## SrCrFeO4 (P4/nmm), (100) face
ML-BEEF-vdW, on RPBE's structures results
adsorption energy of CO by BEEF-vdW: -0.8 eV

## Fm-3m NaF(100) on Cmc21 Al4CO4(110)
ML-r2SCAN+rVV10 with HSE06 band edges results
valence offset (film less substrate): -3.3 eV

## Nb (niobium metal) (Im-3m), dilute limit of Zr doping
ML-DFT-r2SCAN results
heat of solution from its element: 0.4 eV

## Mn3Au (P4/mmm), (311) face
ML-DFT-r2SCAN results
surface energy: 1.6 J/m2

## Zr2Mn2GeAu (P-4m2), (100) face
ML-DFT-PBEsol results
surface energy: 2.1 J/m2

## Bi2SeS2 (R-3m)
ML-DFT-HSE06 results
predicted band gap: 1.3 eV

## Zr3TiO (Cmcm), Ti_Zr–Zr_Ti double antisite, charge: 0
ML-DFT-r2SCAN results
energy to exchange two nearby atoms: 0.5 eV

## Ba2AmZrO6 (P4/mmm)
ML-DFT-r2SCAN results
static dielectric constant: 43

## junction between GaP0.1875As0.8125 and Zn0.8125Mg0.1875S0.375Se0.625 grown on Ge(110)
ML-HSE06 with spin–orbit coupling results
remark: this method failed a lab check
hole barrier from the first layer into the second: 1.2 eV

## RhPtIn2 (Fm-3m), (100) face
ML-r2SCAN+rVV10 results
work function: 4.5 eV

## MnPt2O6 (C2/m)
ML-DFT-r2SCAN results
shear modulus: 58 GPa

## P63/mmc Li3P(0001) on Fm-3m SrTe(100)
ML-r2SCAN+rVV10 with HSE06 band edges results
valence offset (film less substrate): 0.8 eV

## CsPd2Te3 (P-3m1)
ML-r2SCAN+rVV10 results
static dielectric constant: 16

## AgZn2GaS4 (I-42m)
ML-HSEsol results
static dielectric constant: 8

## Ca4Cd3H14 (P-62m)
ML-DFT-r2SCAN results
electronic permittivity by r2SCAN: 4.5

## I4/mcm BaTe2(100) on Cmc21 ZrGeTe4(010)
ML-r2SCAN+rVV10 results
remark: this method failed a lab check
work of separation: 0.4 J/m²

## Mn2Cu3Tl (R-3m), (01-15) surface
ML-DFT-r2SCAN results
surface energy: 1.2 J/m2

## Ba2BiGe (Amm2)
ML-DFT-r2SCAN results
predicted band gap: 0.0 eV

## GdSi on Ge(110)
ML-r2SCAN with HSE06 band edges results
remark: this method failed a lab check; 4f levels left out
electron barrier: 0.5 eV

## CsMn(SCN)3 (P21/c), Mn on C's site
ML-r2SCAN with HSE06 band edges results
remark: further charges may be stable
transition level above valence band (0/-1): 2.4 eV

## In0.6875Al0.0625Ga0.25As/ZnS0.0625Te0.9375 on InAs(110)
ML-HSE06 with spin–orbit coupling results
remark: this method failed a lab check
hole barrier from the first layer into the second: 0.2 eV

## Mo3Co2C (P4_132), (110) face
an ML model of the study of adsorption in HSE06+D4 (starting from r2SCAN's structures) results
adsorption energy of H by HSE06+D4: -1.1 eV

## K2Ca8Te9 (P2/m)
ML-vdW-DF-cx results
predicted band gap: 1.5 eV

## film of Ag(111) on SrMoO4(001) (scheelite structure)
ML-r2SCAN+rVV10 results
remark: this method failed a lab check
work of separation: 0.5 J/m²

## Ca8Mn7VO24 (P-1)
ML-r2SCANh results
formation energy: -2.6 eV/atom

## ZnHfN2 (I41/amd)
ML-r2SCANh results
formation energy: -1.1 eV/atom

## CaCN2(01-12) [R-3m] covered by ScF3(110) [Pm-3m]
ML-r2SCAN+rVV10 with HSE06 band edges results
valence offset (film less substrate): -4.4 eV

## SnO2(100) [P4_2/mnm] covered by Hf3AlN(001) [Cmcm]
ML-r2SCAN+rVV10 with HSE06 band edges results
remark: this method failed a lab check
electron barrier: -0.7 eV

## film of Ir(111) on LiTaO3(11−20) (lithium niobate structure)
ML-r2SCAN+rVV10 with HSE06 band edges results
electron barrier: 2.0 eV

## La2GeI2(0001) [R-3m] covered by K2PdCl6(111) [Fm-3m]
ML-r2SCAN+rVV10 with HSE06 band edges results
valence offset (film less substrate): -1.8 eV

## two-layer SnBr2 slab
ML-r2SCAN+rVV10 results
remark: this method failed a lab check
work of separation: 0.21 J/m²

## Ag4ZnP12 (P2_1)
ML-DFT-r2SCAN results
static dielectric constant: 14